Estimated by a model fitted to DFT

| formula | functional | remark | W_sep [J/m2] |
|---|---|---|---|
| P63/mmc TiSe(10-10) on P-3m1 CaMg2As2(10-11) | ML-estimated r2SCAN+rVV10 | this method failed a lab check: work of separation | 0.34 |
| Pca21 CoAsS(100) on C2/m Al2O3(100) | ML-estimated r2SCAN+rVV10 | - | 0.48 |
| LaZn₅(101̄0) (P6/mmm)/Y₂C(0001) (R3̄m) stack | ML-estimated r2SCAN+rVV10 | - | 2.39 |
| P63/mmc TaS2(0001) on P-6m2 WN(10-10) | ML-estimated r2SCAN+rVV10 | - | 0.72 |
| P4/mbm Nb3Si2(100) on I41/a BaMoO4(101) | ML-estimated r2SCAN+rVV10 | this method failed a lab check: work of separation | 1.59 |
| LaS(100) (Fm3̄m)/NdB₆(111) (Pm3̄m) stack | ML-estimated r2SCAN+rVV10 | - | 1.17 |
| IrSi(011) (Pnma)/LiBr(100) (Fm3̄m) stack | ML-estimated r2SCAN+rVV10 | this method failed a lab check: work of separation | 0.37 |
| Mo(110)/orthorhombic perovskite-structured LaInO₃(010) stack | ML-estimated r2SCAN+rVV10 | this method failed a lab check: a work of adhesion's change between two substrates | 2.87 |
| Pd(111) (Fm3̄m)/BaBiO₃(001) (C2/m) stack | ML-estimated r2SCAN+rVV10 | this method failed a lab check: work of separation | 1.16 |
| TiN(001)/C40-structured NbSi₂(0001) stack | ML-estimated r2SCAN+rVV10 | this method has passed no lab check, and failed one on pairs that react | 2.25 |
| Pt(001)/TiO₂(001) (brookite type) stack | ML-estimated r2SCAN+rVV10 | this method failed a lab check: a work of adhesion's change between two substrates | 1.29 |
| TiW(110) (Fd3̄m) [bcc (110)]/YH₂(111) (Fm3̄m) stack | ML-estimated r2SCAN+rVV10 | - | 2.27 |